Estimates for ideal, clean interfaces

With surrogate r2SCAN+rVV10, we obtain for Co(0001) on TiSi-ended Ti5Si3(10−11) (Mn5Si3 structure) (remark: this method has passed no lab check, and failed one on pairs that react) an ideal work of separation (W$_{sep}$) of 3.75 J/m2.

With surrogate r2SCAN+rVV10, we obtain for Ni$_2$Ge(100) with an YbIn(110) overlayer a separation work of 2.67 J/m2.